A fitted model's guesses for materials that may not exist (not first-principles results).

amorphous (ZrO₂)₀.₆₆(TiO₂)₀.₂(HfO₂)₀.₁₄ | ML-r²SCAN+rVV10 (remark: a learned potential made the glass) | formation energy: -3.6 eV atom⁻¹